Surrogate-model predictions

surrogate DFT-HSE06 gives the indium-germanium pair (In_Si–Ge_Si) in 3C-carborundum a binding energy (positive if they attract) (Fermi level at mid-gap) of -0.11 eV.
surrogate DFT-HSE06 predicts that Fe on Al's site next to interstitial C in θ-Al2O3 [C2/m] has a binding energy (positive if they attract) (Fe_Al(0) + C_i(+1) → Fe_Al–C_i(+1)) of 0.58 eV.
ML-predicted DFT-HSE06 predicts that the yttrium-phosphorus pair (Y_Hf–P_O) in monoclinic hafnium(IV) oxide has a binding energy (positive if they attract) (between neutral defects) of 2.59 eV.
estimated DFT-HSE06 gives the fluorine-chromium pair (F_i–Cr_i) in elemental silicon-I a binding energy (positive if they attract) (Cr_i(+1) + F_i(+1) → Cr_i–F_i(+2)) of -0.07 eV.
estimated DFT-HSE06 gives the strontium-aluminum pair (Sr_Zr–Al_Hf) in hafnium zirconate [Pc, No. 7] (an ordered alloy) a binding energy (positive if they attract) (Fermi level at the conduction band's bottom) of 0.08 eV.